Machine-learning estimates for materials that may not exist.

N12 Na1 Sc3 Zr8 (C2/m), (201̄) face; ML-DFT-r2SCAN; vacuum work function: 2.0 eV
Fe2In3GaO9 (Cmcm); ML-DFT-PBEsol (remark: without LO-TO splitting); highest-frequency Γ mode without LO–TO splitting: 693 cm-1
LaSi2 on GaN(10-10); ML-DFT-r2SCAN; interfacial energy: 0.5 J/m²
Ge1 In4 Sb2 Te1 (I4̄2m), Sb_Ge defect; ML-DD-RSH-CAM (remark: further charges may be stable); transition level ε(+/0) measured from the VBM: 0.4 eV
CoAl (110) on top of LaInO₃ (001) (orthorhombic perovskite structure); ML-r2SCAN+rVV10 (remark: this method failed a lab check); work of interfacial separation per unit area: 2.1 J/m²
amorphous Sc₀.₈Zr₀.₂O₁.₆/SiGe insulator-semiconductor interface; ML-r2SCAN with hybrid band edges (remark: a learned potential made the glass; this method failed a lab check); conduction band offset (CBO, Sc₀.₈Zr₀.₂O₁.₆ relative to SiGe): 1.9 eV
amorphous C39Si35Al26 oxide; ML-DFT-r2SCAN (remark: a learned potential made the glass); total dielectric constant (electronic + ionic): 4.4
KCu3WS4 (P21); ML-DFT-HSE06 (remark: without LO-TO splitting); highest-frequency Γ mode without LO–TO splitting: 469 cm-1
Ca3Ti2V2Pt4N2 (C2/c); ML-DFT-r2SCAN; shear modulus: 59 GPa
largely disordered ScV deposited on amorphous HfSiO₄; ML-DFT-r2SCAN (remark: a learned potential made the glass); unrelaxed work of separation: 3.7 J/m²
In4 S7 Sn1 (Pc); ML-DFT-HSE06; electronic dielectric constant: 5.5
AgTaO₃/SrSnO₃ heterojunction on BaTiO₃(001); an ML model of a dielectric-dependent hybrid + SOC (remark: this method failed a lab check); valence-band edge of AgTaO₃ above that of SrSnO₃: 1.2 eV
Ge₀.₆₉In₀.₁₈Te₀.₁₃ glass; ML-r2SCAN+rVV10 (remark: a learned potential made the glass); density (d): 5.7 g/cc
Ca2 Sr1 Zn1 (P4/nmm); ML-PBEsol + SOC; resistivity ρ at 300 K: 28 uOhm cm
Gd3Mg2AlSi2O12 (I41/acd), at 300 K; ML-DFT-r2SCAN; lattice thermal conductivity κ_pure of isotopically pure material: 6 W/mK
Al2 Ba1 O4 (P3̄m1); ML-DD-RSH-CAM with spin-orbit coupling; predicted E_gap: 7.3 eV
Hf1 N3 Ti2 (I4/mmm); ML-DFT-HSE06; predicted E_gap: 0.0 eV
Ge2 Mg1 Rb6 S12 Si3 (P1), (11̄1) face, from the bulk band edges; ML-DFT-HSE06; E_vac − E_VBM: 5.1 eV
Sc9Zn9Rh6W8 (F-43m); ML-DFT-r2SCAN; formation energy per atom: -0.3 eV per atom
Sn (I41/amd), dilute Si solute; ML-DFT-r2SCAN; E_sol relative to the pure solute element: 0.9 eV
Cu2MgTiTe4 (P-42m), interstitial H; an ML model of the study of a defect (r2SCAN+rVV10, against HSE06's band edges) (remark: further charges may be stable); defect formation energy at mid-gap under the most favorable growth conditions: 1.7 eV
La1 Zn2 (I4/mmm), (001) face; ML-DFT-r2SCAN; surface energy γ: 0.9 J/m²
TlInSe₂ (211) [I4/mcm]/Ba₂ZnSb₂ (010) [Ibam]; ML-r2SCAN+rVV10 (remark: this method failed a lab check); interface separation energy: 0.7 J/m²
C30H44O4 (P-1); ML-r2SCAN+rVV10; average electron effective mass: 8 m0
CuRh6Pt (P4/mmm); ML-DFT-r2SCAN; compression modulus: 261 GPa
Pnma IrSi(010) on P42/mnm TiO2(110); ML-r2SCAN+rVV10 with HSE06 band edges (remark: this method failed a lab check); electron barrier height: 0.4 eV
PtS₂ monolayer/ZrSiS interface; ML-r2SCAN+rVV10 with HSE06 band edges (remark: this method failed a lab check); electron barrier height: 0.7 eV
Zn3(PO4)2 (Aea2); ML-DFT-r2SCAN; shear modulus: 31 GPa
F11 Mn3 Ni2 (Pbcm); ML-r2SCAN+U; effective hole mass: 11 m0
N6 Sr5 V2 (C2/c); ML-DFT-r2SCAN; average electron effective mass: 1.7 m0
As4 Co1 (P1̄); ML-DFT-r2SCAN; formation energy per atom: -0.1 eV per atom
B2 Hf1 Ni2 (Cc), (221) face; ML-DFT-r2SCAN; surface energy γ: 2.5 J/m²